These calculated values have been blurred a little, so none is exact.

Within the approximate HSE06 approximation, the binding energy E_b for neutral pair from neutral constituents (positive if bound) for the (V_C–Mg_C) defect complex in C (carbon) (Fd-3m) takes the value about 8.94 eV.
For a system consisting of C on N's site next to Fe on Ga's site in wurtzite GaN (P63mc), the approximate HSE06 binding energy E_b for neutral pair from neutral constituents (positive if bound) is 1.2 eV.
What does approximate HSE06 give for the binding energy E_b for neutral pair from neutral constituents (positive if bound) of In on Ga's site next to interstitial H in wurtzite GaN (P63mc)? -0.14 eV.
The entry for As on Si's site next to As on Si's site in 4H-SiC (P63mc) (remark: a level of As_Si–As_Si(0) may be missing) records the approximate HSE06 binding energy E_b for neutral pair from neutral constituents (positive if bound) as about -0.5 eV.
The binding energy E_b for neutral pair from neutral constituents (positive if bound) that approximate HSE06 assigns to the (Mg_In–C_O) defect complex in bixbyite indium sesquioxide (remark: C_O–Mg_In(+3) has rearranged away from the named sites) is about 3.6 eV.
The binding energy E_b for neutral pair from neutral constituents (positive if bound) obtained with approximate HSE06 for Zn on Ga's site next to a vacancy of N in wurtzite GaN (P63mc) is about 4.1 eV.
Within approximate HSE06, the binding energy E_b for neutral pair from neutral constituents (positive if bound) for interstitial H next to interstitial H in α-quartz GeO2 (P3121) comes to 2.59 eV.
The approximate HSE06 binding energy E_b for neutral pair from neutral constituents (positive if bound) for the (V_O–Sn_Zn) defect complex in wurtzite zinc(II) oxide (P6_3mc) is about 0.99 eV.
We consider the (V_Ge–Al_Ge) defect complex in diamond-cubic germanium (Fd-3m) (remark: Al_Ge–v_Ge(-2) may not be converged), for which the approximate HSE06 binding energy E_b for neutral pair from neutral constituents (positive if bound) is about 0.74 eV.
The approximate HSE06 data give the binding energy E_b for neutral pair from neutral constituents (positive if bound) for the (Zr_Hf–Mg_Hf) defect complex in o-hafnium dioxide (Pca2_1) (remark: the host may rearrange around Mg_Hf(0)) as about 0.8 eV.
The value we adopt for the approximate HSE06 binding energy E_b for neutral pair from neutral constituents (positive if bound) of the (W_Hf–Al_Zr) defect complex in HfZrO4 (hafnium zirconate) (Pc, an ordered alloy) is 2.97 eV.
For the binding energy E_b for neutral pair from neutral constituents (positive if bound) for the (V_O–Hf_Ge) defect complex in α-quartz germanium oxide, the approximate HSE06 value is -1.05 eV.
Turning to the (V_C–Sc_Si) defect complex in 4H-carborundum, the approximate HSE06 binding energy E_b for neutral pair from neutral constituents (positive if bound) amounts to about 4.54 eV.
The approximate HSE06 value of the binding energy E_b for neutral pair from neutral constituents (positive if bound) for the (V_Mg–Sc_Mg) defect complex in periclase (magnesia) is about 6.30 eV.
The short answer is that the approximate HSE06 binding energy E_b for neutral pair from neutral constituents (positive if bound) for the (O_i–Nb_Zr) defect complex in baddeleyite (zirconium oxide) is about 1.4 eV.
Here the binding energy E_b for neutral pair from neutral constituents (positive if bound) for the (Mg_Ga–Ge_Ga) defect complex in alpha-gallium(III) nitride is given by approximate HSE06 as about 3.5 eV.
Method: approximate HSE06; property: binding energy E_b for neutral pair from neutral constituents (positive if bound); structure: Ti on Si's site next to interstitial O in 4H-SiC (P63mc); value: 1.2 eV.
Entry for the (O_i–H_i) defect complex in zinc blende SiGe (an ordered alloy): approximate HSE06 binding energy E_b for neutral pair from neutral constituents (positive if bound) = 0.47 eV.
